Estimates for ideal, clean interfaces

crystal; method; remark; interface separation energy [J m⁻²]
film of Sc2O2S(0001) on GeS(100); ML-predicted r2SCAN+rVV10; -; 0.35
film of cubic CdSe(110) on BaSnO3(110); ML-predicted r2SCAN+rVV10; -; 1.13
film of ThNi2(10-10) on Ba2Nb5O9(001); ML-predicted r2SCAN+rVV10; -; 1.82
film of BaPd(010) on hexagonal CdSe(11-20); ML-predicted r2SCAN+rVV10; this method failed a lab check: work of separation; 1.08
Pm-3m NdHg(111) on P42/mnm RuO2(110); ML-predicted r2SCAN+rVV10; -; 4.01
film of ErAs(100) on ScPO4(110); ML-predicted r2SCAN+rVV10; this method failed a lab check: work of separation; 0.72
film of LaMg3(111) on rhombohedral Al2O3(0001); ML-predicted r2SCAN+rVV10; this method failed a lab check: work of separation; 2.09
film of Mo3B2(110) on HfW2(110); ML-predicted r2SCAN+rVV10; -; 6.18
film of ThP(100) on InSe(0001) (P63/mmc); ML-predicted r2SCAN+rVV10; this method failed a lab check: work of separation; 0.62
P-3m1 Ni2In3(0001) on Pm-3m TaIr3(110); ML-predicted r2SCAN+rVV10; -; 4.05
film of ScB2(10-11) on Cu3Sn(021); ML-predicted r2SCAN+rVV10; -; 2.64
film of CuSe2(010) on cubic TaN(100); ML-predicted r2SCAN+rVV10; -; 1.64